Machine-learning estimates, not calculations

Task: estimate the ML-estimated HSE06 hybrid DFT result for a Cl–Fe defect pair (Cl_i–Fe_i) in beta-Ga2O3 (C2/m).
Answer: binding energy (positive if they attract) (Cl_i(0) + Fe_i(+1) → Cl_i–Fe_i(+1)) 0.42 eV

Q: What does ML-estimated HSE06 hybrid DFT give for La on In's site next to Sr on In's site in zinc-blende InP (F-43m)?
A: The binding energy (positive if they attract) (Fermi level at the conduction band's bottom) is -0.04 eV.

Q: What does ML-HSE06 hybrid DFT give for a Mn–vacancy defect pair (Mn_Al–V_Al) in wurtzite AlN?
A: The binding energy (positive if they attract) (Mn_Al(0) + v_Al(0) → Mn_Al–v_Al(0)) is 0.72 eV.

Q: What does ML-predicted HSE06 hybrid DFT give for O on Hf's site next to interstitial K in monoclinic HfO2 (P21/c)?
A: The binding energy (positive if they attract) (O_Hf(+1) + K_i(+1) → O_Hf–K_i(+2)) is 0.94 eV.

Q: What does surrogate HSE06 hybrid DFT give for a Si–Y defect pair (Si_Ti–Y_Ti) in anatase TiO2 (I4_1/amd)?
A: The binding energy (positive if they attract) (Si_Ti(0) + Y_Ti(-1) → Si_Ti–Y_Ti(-1)) is 0.16 eV.

Task: estimate the ML-estimated HSE06 hybrid DFT result for a Zr–Li defect pair (Zr_Ge–Li_i) in alpha-Ge.
Answer: binding energy (positive if they attract) (Zr_Ge(0) + Li_i(+1) → Zr_Ge–Li_i(+1)) 0.13 eV

Task: estimate the surrogate HSE06 hybrid DFT result for a Re–Sr defect pair (Re_La–Sr_Al) in rhombohedral perovskite LaAlO3.
Answer: binding energy (positive if they attract) (Re_La(+3) + Sr_Al(-1) → Re_La–Sr_Al(+2)) 1.03 eV

Q: What does estimated HSE06 hybrid DFT give for a Zn–Mn defect pair (Zn_Sn–Mn_i) in alpha-SnO?
A: The binding energy (positive if they attract) (between neutral defects) is 2.04 eV.